Values estimated by a neural network for known or invented materials (not simulated directly).

Calculations on a substitutional oxygen impurity at the chlorine site in AlPaCl8 [I-4] with an ML model of the study of a defect (r2SCAN+rVV10, against HSE06's band edges) (remark: further charges may be stable) yield a ΔH_f of the defect at E_F = E_VBM + E_g/2 in its most favorable growth limit of 1.75 eV.

With ML-r2SCAN with HSE06 band edges, we obtain for N on O's site in BeO [P63mc] (in the growth that favours it most) (remark: further charges may be stable) an energy of defect formation with the Fermi level at the gap centre of 0.53 eV.

With an ML model of the study of a defect (r2SCAN, against HSE06's band edges), we obtain for interstitial H in Pm2O3 [C2/m] (remark: further charges may be stable) a ΔH_f of the defect at E_F = E_VBM + E_g/2 in its most favorable growth limit of 0.92 eV.

Calculations on an interstitial hydrogen atom in Na2Si3P3 [C2/m] (optimal growth conditions for forming the defect) with ML-r2SCAN+rVV10 with HSE06 band edges (remark: further charges may be stable) yield an energy of defect formation with the Fermi level at the gap centre of 1.32 eV.

With ML-r2SCAN with HSE06 band edges, we obtain for a substitutional strontium impurity at the barium site in BaCuScS3 [Cmcm] (optimal growth conditions for forming the defect) (remark: further charges may be stable) an energy of defect formation with the Fermi level at the gap centre of 0.01 eV.

Calculations on a substitutional promethium impurity at the zinc site in Mg2ZnS3 [Cc] (optimal growth conditions for forming the defect) with ML-r2SCAN with HSE06 band edges (remark: further charges may be stable) yield an energy of defect formation with the Fermi level at the gap centre of 1.11 eV.

Calculations on an interstitial sodium atom in In7AlAs8 [F-43m] with an ML model of the study of a defect (r2SCAN+rVV10, against HSE06's band edges) (remark: further charges may be stable) yield a ΔH_f of the defect at E_F = E_VBM + E_g/2 in its most favorable growth limit of 0.23 eV.

With ML-r2SCAN with HSE06 band edges, we obtain for a vanadium vacancy in ScV2O6 [P1] (optimal growth conditions for forming the defect) (remark: further charges may be stable) an energy of defect formation with the Fermi level at the gap centre of 3.36 eV.

With ML-r2SCAN with HSE06 band edges, we obtain for antisite beryllium on the phosphorus sublattice in Be2Zn3CdP12 [P1] (optimal growth conditions for forming the defect) (remark: further charges may be stable) an energy of defect formation with the Fermi level at the gap centre of 1.97 eV.

Calculations on a substitutional carbon impurity at the phosphorus site in CaIn2P2 [P6_3/mmc] (optimal growth conditions for forming the defect) with ML-r2SCAN with HSE06 band edges (remark: further charges may be stable) yield an energy of defect formation with the Fermi level at the gap centre of 1.53 eV.

Calculations on an interstitial phosphorus atom in Ga2Al4O9 [P-3c1] with an ML model of the study of a defect (r2SCAN, against HSE06's band edges) (remark: further charges may be stable) yield a ΔH_f of the defect at E_F = E_VBM + E_g/2 in its most favorable growth limit of 6.76 eV.

Calculations on Bi on S's site in NaWS4 [P2] (in the growth that favours it most) with ML-r2SCAN+rVV10 with HSE06 band edges (remark: further charges may be stable) yield an energy of defect formation with the Fermi level at the gap centre of 1.92 eV.

Calculations on antisite bismuth on the indium sublattice in bismuth indate [Pnma] (optimal growth conditions for forming the defect) with ML-r2SCAN with HSE06 band edges (remark: further charges may be stable) yield an energy of defect formation with the Fermi level at the gap centre of 0.71 eV.

Calculations on antisite calcium on the tin sublattice in CaSn4Te5 [R-3m] (optimal growth conditions for forming the defect) with ML-r2SCAN with HSE06 band edges (remark: further charges may be stable) yield an energy of defect formation with the Fermi level at the gap centre of -0.05 eV.

With an ML model of the study of a defect (r2SCAN, against HSE06's band edges, with one trapped carrier's self-interaction removed), we obtain for interstitial Se in NaCoGeO4 [P21/m] (remark: further charges may be stable) a ΔH_f of the defect at E_F = E_VBM + E_g/2 in its most favorable growth limit of 4.93 eV.

With an ML model of the study of a defect (r2SCAN+rVV10, against HSE06's band edges), we obtain for an interstitial copper atom in CdZn2BeTe4 [I-42m] (remark: further charges may be stable) a ΔH_f of the defect at E_F = E_VBM + E_g/2 in its most favorable growth limit of 1.64 eV.

Calculations on an interstitial hydrogen atom in RbSnF3 [P6_3/mmc] (optimal growth conditions for forming the defect) with ML-r2SCAN with HSE06 band edges (remark: further charges may be stable) yield an energy of defect formation with the Fermi level at the gap centre of 1.68 eV.

With ML-r2SCAN with HSE06 band edges, we obtain for Ca vacancy in BaCa4P8 [C2/m] (in the growth that favours it most) (remark: further charges may be stable) an energy of defect formation with the Fermi level at the gap centre of 2.09 eV.

With ML-r2SCAN with HSE06 band edges, we obtain for antisite scandium on the gadolinium sublattice in Gd3ScO6 [Cmc2_1] (optimal growth conditions for forming the defect) (remark: further charges may be stable) an energy of defect formation with the Fermi level at the gap centre of 0.51 eV.

Calculations on a substitutional magnesium impurity at the copper site in emplectite BiCuS2 (optimal growth conditions for forming the defect) with ML-r2SCAN+rVV10 with HSE06 band edges (remark: further charges may be stable) yield an energy of defect formation with the Fermi level at the gap centre of 0.60 eV.

With ML-r2SCAN with HSE06 band edges, we obtain for a substitutional nitrogen impurity at the oxygen site in MgZnBeO3 [P6_1] (optimal growth conditions for forming the defect) (remark: further charges may be stable) an energy of defect formation with the Fermi level at the gap centre of 2.75 eV.

Calculations on In on Mg's site in MgBeSi2P4 [Pnma] (in the growth that favours it most) with ML-r2SCAN with HSE06 band edges (remark: further charges may be stable) yield an energy of defect formation with the Fermi level at the gap centre of 0.00 eV.

Calculations on a substitutional promethium impurity at the calcium site in BaCa5Te6 [C2/m] (optimal growth conditions for forming the defect) with ML-r2SCAN+rVV10 with HSE06 band edges (remark: further charges may be stable) yield an energy of defect formation with the Fermi level at the gap centre of -0.65 eV.

With ML-r2SCAN+rVV10 with HSE06 band edges, we obtain for a substitutional nitrogen impurity at the sulfur site in Be4TeS3 [Pmn2_1] (optimal growth conditions for forming the defect) (remark: further charges may be stable) an energy of defect formation with the Fermi level at the gap centre of 0.86 eV.